formula	theory	remark	unrelaxed work of separation [J/m²]
Y₃Pt on a-SiO₂	ML-DFT-r2SCAN	a learned potential made the glass	3.1
crystalline V₃TaN₄ on a-ZrO₂, with 2 interfacial O atoms per nm²	ML-DFT-r2SCAN	a learned potential made the glass	3.2